Estimated by a model fitted to DFT

monoclinic HfO2 [P21/c], N on O's site next to P on O's site / ML-estimated DFT-HSE06 / binding energy of the complex (N$_\text{O}$′ + P$_\text{O}^{•••••}$ -> (N$_\text{O}$-P$_\text{O}$)$^{••••}$, isolated defects minus complex): 3.17 eV
α-Al$_{2}$O$_{3}$, substitutional Sc impurity at the Al site paired with Cl at an interstitial site (Sc$_\text{Al}$–Cl$_\text{i}$) / ML-predicted DFT-HSE06 (remark: shallow levels aren't counted) / charge-state transition level (0/+) referenced to the VBM: 3.16 eV
C1 Si1 [P6$_{3}$mc], migration of the La$_\text{C}$–v$_\text{C}$ pair, 4H, charge state +3 / ML-estimated DFT-r2SCAN / migration barrier: 5.43 eV
h-BN, Co at an interstitial site paired with Li at an interstitial site (Co$_\text{i}$–Li$_\text{i}$) / estimated DFT-HSE06 / binding energy of the complex (Co$_\text{i}^{×}$ + Li$_\text{i}^{•}$ -> (Co$_\text{i}$-Li$_\text{i}$)$^{•}$, isolated defects minus complex): 0.66 eV
β-Ga2O3 [C2/m], Mo on Ga's site next to interstitial Ga / ML-predicted DFT-HSE06 (remark: shallow levels aren't counted) / charge-state transition level (3+/4+) referenced to the VBM: 1.75 eV
hexagonal GaN, substitutional I impurity at the N site paired with a substitutional Zn impurity at the Ga site (IN–ZnGa) / estimated DFT-HSE06 / binding energy of the complex (I$_\text{N}^{••}$ + Zn$_\text{Ga}$′ -> (I$_\text{N}$-Zn$_\text{Ga}$)$^{•}$, isolated defects minus complex): 1.6 eV
zinc-blende SiGe [F-43m], F on Ge's site next to interstitial H, an ordered alloy / ML-estimated DFT-HSE06 / binding energy of the complex (F$_\text{Ge}^{•}$ + H$_\text{i}^{•}$ -> (F$_\text{Ge}$-H$_\text{i}$)$^{••}$, isolated defects minus complex): 2 eV
diamond cubic Si [Fd-3m], vacancy of Si next to interstitial vanadium (V, which isn't a vacancy) / ML-estimated DFT-HSE06 / binding energy of the complex (neutral pair from neutral constituents, isolated defects minus complex): 3.05 eV
zinc-blende GaAs [F-43m], Al on Ga's site next to interstitial Na / ML-DFT-HSE06 / binding energy of the complex (Al$_\text{Ga}^{×}$ + Na$_\text{i}^{•}$ -> (Al$_\text{Ga}$-Na$_\text{i}$)$^{•}$, isolated defects minus complex): -0.02 eV
wurtzite AlN [P6$_{3}$mc], substitutional As impurity at the N site paired with a substitutional Mo impurity at the Al site (AsN–MoAl) / ML-DFT-HSE06 (remark: shallow levels aren't counted) / charge-state transition level (2−/−) referenced to the VBM: 5.41 eV
WS2 [P63/mmc], Hf migration by the interstitial mechanism, bulk 2H, charge +2 / surrogate DFT-HSE06 / migration barrier: 1.56 eV
monoclinic ZrO$_{2}$ [P2$_{1}$/c], substitutional Al impurity at the Zr site paired with Cl at an interstitial site (Al$_\text{Zr}$–Cl$_\text{i}$) / ML-predicted DFT-HSE06 / binding energy of the complex (Al$_\text{Zr}$′ + Cl$_\text{i}$′ -> (Al$_\text{Zr}$-Cl$_\text{i}$)′′, isolated defects minus complex): 0.57 eV